Mg$_{4}$Ag$_{2}$O$_{5}$ (310) (space group C2/m) by ML-r2SCAN meta-GGA → E$_{vac}$ − E$_{VBM}$ 4.68 eV
Zr$_{6}$AlRhO$_{6}$ (space group R$\bar{3}$m) by ML-DFT-LDA → E$_{form}$ -2.63 eV per atom
Hf$_{14}$C$_{3}$N$_{6}$ (space group C2/m) by ML-r2SCAN meta-GGA → ρ(300 K) 56 μΩ-cm
Sr$_{2}$Cu$_{2}$Sn (space group Immm) by ML-r2SCAN meta-GGA → plasma frequency ω$_{p}$ 2.53 eV